Values estimated by a neural network for real and hypothetical materials (not first-principles results):

ML-r²SCAN predicts that the (011) facet of orthorhombic Sn2VO6 [Amm2] has an ionisation energy of 5.88 eV.
ML-r2SCAN+rVV10 gives the (010) facet of monoclinic NaGaH3 [P2_1/c] an ionisation energy of 5.53 eV.
ML-r2SCAN+rVV10 predicts that the (110) facet of cubic FeAs [F-43m] has an ionisation energy of 5.09 eV.
ML-r2SCAN+rVV10 predicts that the (01-12) facet of rhombohedral PdSnI6 [R-3] has an ionisation energy of 6.16 eV.
ML-r²SCAN predicts that the (001) surface of CsY5Mo12O32 [P2/m] has an ionisation energy of 3.00 eV.
ML-r²SCAN predicts that the (121) facet of orthorhombic BaMnO3 [Pnma] has an ionisation energy of 5.15 eV.
ML-r2SCAN+U gives the (101) surface of Na4FeSbO6 [C2] an ionisation energy of 4.41 eV.
ML-r²SCAN gives the (001) facet of monoclinic AcMg8In7Al8O32 [C2/m] an ionisation energy of 6.13 eV.
ML-r²SCAN predicts that the (310) facet of orthorhombic Cu2BeO3 [Cmc2_1] has an ionisation energy of 5.54 eV.
ML-r²SCAN gives the (310) facet of monoclinic MoK4O8 [C2/c] an ionisation energy of 3.83 eV.
ML-r²SCAN predicts that the (110) facet of monoclinic Si2Te3 [C2/c] has an ionisation energy of 5.51 eV.
ML-r2SCAN+rVV10 predicts that the (101) surface of BaMgPt2O6 [Cmcm] has an ionisation energy of 4.81 eV.
ML-r2SCAN+rVV10 predicts that the (011) surface of SrAl2S4 [Cccm] has an ionisation energy of 6.78 eV.
ML-r²SCAN gives the (112) facet of orthorhombic AgCrSnSe2S2 [Imm2] an ionisation energy of 5.62 eV.
ML-r²SCAN gives the (120) surface of Ga2SiN3 [Pmc21] an ionisation energy of 5.46 eV.
ML-r2SCAN+U+rVV10 predicts that the (001) facet of tetragonal CaMoO4 [I4_1/a] has an ionisation energy of 7.83 eV.
ML-r2SCAN+rVV10 predicts that the (001) facet of tetragonal AgIn2PSe2 [I-4m2] has an ionisation energy of 5.51 eV.
ML-r²SCAN gives the (111) facet of monoclinic MgWN3 [C2/m] an ionisation energy of 5.19 eV.
ML-r²SCAN gives the (102) facet of orthorhombic SrZnNiO3 [Pmc2_1] an ionisation energy of 3.81 eV.
ML-r²SCAN gives the (10-3) facet of triclinic MgTiGe3O9 [P-1] an ionisation energy of 7.75 eV.
ML-r²SCAN gives the (001) surface of Sr2AlAsO6 [I4/m] an ionisation energy of 4.37 eV.
ML-r2SCAN+D4 predicts that the (11-20) facet of hexagonal Sr3Sc2S3O7 [P-62c] has an ionisation energy of 3.66 eV.
ML-r²SCAN predicts that the (001) facet of tetragonal Ag2MgGeS4 [I-42m] has an ionisation energy of 5.35 eV.
ML-r²SCAN predicts that the (010) facet of orthorhombic NAsO4 [Pnna] has an ionisation energy of 8.17 eV.
ML-r2SCAN+rVV10 gives the (001) facet of monoclinic GdCl3 [P2_1/m] an ionisation energy of 8.30 eV.
ML-r2SCAN+rVV10 predicts that the (001) facet of monoclinic Rb2Bi4O7 [C2/m] has an ionisation energy of 4.59 eV.
ML-r²SCAN predicts that the (120) surface of MgZn4Se5 [I-4] has an ionisation energy of 6.08 eV.
ML-r²SCAN predicts that the (11-20) facet of hexagonal Li3Ta7O19 [P6_3/m] has an ionisation energy of 7.32 eV.
ML-r2SCAN+U+rVV10 gives the (10-11) surface of MgTiO3 [R-3] an ionisation energy of 7.25 eV.
ML-r²SCAN gives the (100) facet of monoclinic Rh3O4Br [C2/m] an ionisation energy of 5.65 eV.
ML-r²SCAN predicts that the (111) facet of monoclinic NpTaO5 [C2/c] has an ionisation energy of 5.96 eV.
ML-r²SCAN gives the (111) facet of orthorhombic Na2AgNbS4 [Fddd] an ionisation energy of 4.93 eV.